Rough figures, taken from calculations and perturbed at random

When the complex formed by a C-on-Si antisite and a S dopant on a C site (C_Si–S_C) in 4H-SiC is calculated with approximate HSE06 hybrid DFT (remark: C_Si–S_C(+2) can rearrange into a lower defect; C_Si–S_C can rearrange into a lower defect), the Eb (isolated defects minus complex) for (C_Si-S_C) (q = +2) from C_Si (q = 0) + S_C (q = +2) is 0.97 eV.
We ran approximate HSE06 hybrid DFT on the complex formed by a C dopant on a N site and a Ti dopant on an Al site (C_N–Ti_Al) in AlN and found that its (0/1-) acceptor level above the valence band is 4.47 eV.
We ran approximate HSE06 hybrid DFT on Li on Ga's site next to Li on Ga's site in wurtzite GaN (P63mc) (remark: the host may rearrange around Li_Ga–Li_Ga(0)) and found that its Eb (isolated defects minus complex) for neutral pair from neutral constituents is 1.94 eV.
When the complex formed by a Si-on-Hf antisite and a Ti dopant on a Hf site (Si_Hf–Ti_Hf) in zircon-type HfSiO4 is calculated with approximate HSE06 hybrid DFT, the (1+/0) donor level above the valence band is 0.39 eV.
When the complex formed by a S dopant on an O site and an O monovacancy (S_O–V_O) in m-HfO2 is calculated with approximate HSE06 hybrid DFT (remark: S_O–v_O(+8) is lower with its parts further apart; S_O–v_O(+8) has rearranged away from the named sites; S_O–v_O(+8) may not be converged; S_O–v_O(+6) is lower with its parts further apart; S_O–v_O(+6) has rearranged away from the named sites; S_O–v_O(+6) may not be converged; the host may rearrange around S_O–v_O(+6); the host may rearrange around S_O–v_O(+8); a level of S_O–v_O may be missing), the (8+/6+) transition level below the conduction band is 4.88 eV.
We ran approximate HSE06 hybrid DFT on the complex formed by a Cl dopant on a Te site and interstitial H (Cl_Te–H_i) in ZnTe and found that its (2+/0) transition level above the valence band is 1.13 eV.
We ran approximate r2SCAN meta-GGA on K hopping between interstitial positions in Si (singly positive) and found that its energy barrier for three-dimensional migration is 1.76 eV.
When F migration by the vacancy mechanism in Al2O3 (C2/m) (θ-phase, on O's site, paired with a vacancy of O, charge +3) is calculated with approximate r2SCAN meta-GGA (remark: The guest and the vacancy have formal charges of one sign, so they may repel, and be kept together only by the definition), the ΔEm ([0 1 0] direction) is 1.58 eV.